BiInSc4O [Cmcm] by ML-r2SCAN meta-GGA -> shear modulus G 43.6 GPa
Sc2H3As3O9 [Pnma] by ML-r2SCAN meta-GGA -> shear modulus G 17.8 GPa